Machine-learning estimates for possibly hypothetical materials

Calculations on a (110)-oriented cubic NaNbF<sub>6</sub> surface (Fm-3m) with ML-r²SCAN yield a surface energy γ of 0.18 J/m². Calculations on non-crystalline W<sub>0.21</sub>As<sub>0.19</sub>Se<sub>0.6</sub> with ML-r2SCAN+rVV10 (remark: a learned potential made the glass) yield a per-atom formation energy of -0.35 eV atom⁻¹.